The following values are all machine-learning estimates of the named functional's results, rather than calculations or measurements. Some random noise has been added.

This section concerns a pair of adjacent defects in monolayer MoTe2 comprising C at a site normally held by Mo and the In-on-Te substitution, whose binding energy (cost of moving the two defects far apart, all species neutral) in ML-HSE06 hybrid DFT is about 2.4 eV.
Turning to the Pt(001)/rock salt-type MgO(110) interface after the addition of C at a dose of 6.0e14 cm^-2 (remark: this method failed a lab check: a work of adhesion's change between two substrates), the ML-r2SCAN+rVV10 work of separation after relaxation amounts to about 1.92 J/m2.
Within ML-r2SCAN meta-GGA, the separation energy per unit area (after relaxation, impurity kept on the side that minimizes the energy) for TiN(001) deposited over an amount of N equivalent to 0.29 ML on FeSi-type CoSi(110) (remark: not checked against measurements) comes to 1.1 J/m2.
Modelling a defect pair of Au at a substitutional site and Li in an interstitial position in diamond-cubic Ge (#227) with ML-HSE06 hybrid DFT, one finds that the pair binding energy (energy released on pairing) for neutral pair from neutral constituents is about 1.4 eV.
The ML-HSE06 hybrid DFT data give the total binding energy (energy released on assembling the neutral cluster from isolated neutral defects) for a single N3V defect in diamond-cubic Ge (Fd-3m) as about 4.9 eV.
Next is a substitutional Co impurity at the Ge site adjacent to a substitutional Pd impurity at the Si site in zinc-blende Si0.5Ge0.5 (F-43m, #216, an ordered alloy), where ML-HSE06 hybrid DFT puts the pair binding energy for neutral pair from neutral constituents (positive means attraction) at 0.58 eV.
Method: ML-HSE06 hybrid DFT; property: total association energy (energy released when the vacancy and all dopants come together, all species neutral); structure: the AsSe3V cluster in diamond cubic Si (Fd-3m); value: 9.94 eV.
For reference, the ML-r2SCAN meta-GGA work of separation for the NiAl(110)/molybdenum disilicide-type WSi2(001) junction incorporating S at 0.43 monolayer coverage (remark: not checked against measurements) is 0.7 J/m2.
